The numbers that follow are not calculations or measurements: all are machine-learned estimates of what the specified method would give. Some random noise has been added.

ML-HSE06 predicts the binding energy (positive if they attract) (between neutral defects) for the v_Ge-Ni_Ge associate in zinc blende SiGe (ordered alloy structure) to be 0.0 eV.
Q: What is the ML-HSE06 binding energy Eb (neutral defects, > 0 is attractive) for a defect pair of O in an interstitial position and Al on a lattice site in Ge? A: about 0.79 eV.
The entry for the Ge<sub>Si</sub>-Ru<sub>i</sub> complex in elemental silicon records the ML-HSE06 pairing energy (neutral pair from neutral constituents, > 0 is attractive) as about -0.12 eV.
ML-HSE06 | a carbon dopant on a silicon site next to copper in an interstitial position (C_{Si}–Cu_{i}) in zinc-blende Si0.5Ge0.5 (an ordered alloy) | binding energy (positive if they attract) (between neutral defects) | 0.0 eV
As for a defect pair of sulfur on a lattice site and vanadium on a lattice site in α-Ge, the pairing energy for neutral pair from neutral constituents (isolated defects minus complex) with ML-HSE06 comes out at 1.5 eV.
Here the incremental interstitial binding energy for a monovacancy with three Ge substituted in its first shell in elemental silicon after capturing F at an interstitial site (remark: all defects neutral) is given by ML-HSE06 as 2.81 eV.
Using ML-HSE06, we find that the total complex binding energy (summed formation energies of the neutral constituents minus that of the neutral cluster) for a vacant site bordered by one Zn and three Se in substitutional positions in diamond-cubic Ge (Fd-3m) is about 7.5 eV.
System: a single AlTeV defect in elemental silicon (remark: all defects neutral); functional: ML-HSE06; total binding energy: 4.24 eV.
The short answer is that the ML-HSE06 pairing energy (neutral pair from neutral constituents, isolated defects minus complex) for the Nb-H pair (Nb_i–H_i) in Si is about 1.62 eV.
Q: What is the ML-HSE06 capture energy (drop in energy on adding one neutral interstitial to the neutral cluster) for a vacant site bordered by three In in substitutional positions in diamond cubic Si after capturing C at an interstitial site? A: 3.7 eV.
The value we adopt for the ML-HSE06 complex binding energy (isolated defects minus complex) for neutral pair from neutral constituents of a substitutional Ba dopant adjacent to Ag at an interstitial site (Ba_{Si}–Ag_{i}) in Si-I is about 2.4 eV.
We consider a single Ni interstitial held at a cluster of two Al substituted next to a vacancy in germanium (Ge) (remark: all defects neutral), for which the ML-HSE06 incremental interstitial binding energy is 3.0 eV.
Method: ML-HSE06; property: pairing energy (neutral defects, > 0 is attractive); structure: Sc<sub>i</sub>–H<sub>Ge</sub> in zinc blende SiGe (ordered mixed crystal); value: about 2.9 eV.
